Estimates, from a fitted model

For each compound: ML-estimated Young modulus [gigapascals]; ML-estimated modulus of rigidity [gigapascals]; ML-estimated volume per atom [Å³]; ML-estimated bulk modulus [GPa]; ML-estimated formation enthalpy [eV/atom]
V₂Sn₀.₄₇Sb₀.₅₃C = 180 71 13.47 164 -0.40
CRe₃ = 513 210 12.18 394 -0.10
Ta₀.₄₈V₀.₅₂C (tantalum vanadium carbide) = 490 210 10.11 309 -0.64
Cd₀.₇Zn₀.₃ZrS₃ (cadmium zinc zirconium sulfide) = 67 26 22.3 68 -1.4
Fe₀.₉₅Ni₀.₀₅Rh intermetallic = 180 71 13.35 201 -0.18
Ni2MoGe4 (Immm) = 190 75 14.50 147 -0.24
LiZnSb₂Ir₂ = 130 50 17.99 120 -0.41
Al₅Ni₄Li intermetallic = 190 74 12.50 134 -0.57
Ti₀.₂₆₈₈Mo₀.₀₁₁₂Ta₀.₆₉V₀.₀₃C = 511 220 10.80 313 -0.8
GeHf3C2 = 300 130 14.50 201 -1.0
Zn₀.₄Sn₀.₆S (zinc tin sulfide) = 50 20 23.0 35.7 -0.63
N₀.₀₆C₀.₉₄ = 210 90 9.07 111 0.06
Au3Sn = 60 21 18.26 116 -0.10
Ni₄Sb₁₀.₀₈Sn₁.₉₂ = 110 41 22.7 82 -0.20
LiBaPO4 = 80 34 13.49 67 -3.1
Eu₂S₃ (europium sulfide) = 80 34 22.3 81 -2.2
Zr₀.₈₈Y₀.₁₂O₁.₉₂₆ (zirconium yttrium oxide) = 210 80 11.71 181 -3.8
PbTi3O6 = 150 59 12.35 123 -2.9
Nb₂₁Ni₁₈Os intermetallic = 240 80 14.45 212 -0.23
Ni4Sb9.01Si2.99 = 110 41 21.0 90 -0.23
Y₆Cd₈Ag₅Au₈ intermetallic = 80 29 20.4 91 -0.50
Pt₀.₉₁Rh₀.₀₉ intermetallic = 180 68 14.92 273 0.03
ZnSb₄S₈ = 41 17 23.8 30.2 -0.36
Na₃B₅S₉ = 29 11 20.2 19.8 -0.80
Ga₅Ni₄Pd intermetallic (Pm3̄m, #221) = 130 46 12.64 151 -0.51
LaNi intermetallic (Pm3̄m, #221) = 39 14 22.9 54 -0.26
ScTiGe (scandium titanium germanide) = 150 57 18.47 98 -0.80
Al3BH12 = 54 23 9.47 26.0 -0.02
Si₀.₉P₀.₁ = 150 61 19.67 89 -0.09
HfNbTaTi₀.₉Zr₀.₁VC₅ = 460 190 11.03 264 -0.8
Cr₄N (chromium nitride) = 300 110 10.82 224 -0.22
Zr0.03Ta4.97Sn3B = 230 90 17.47 179 -0.29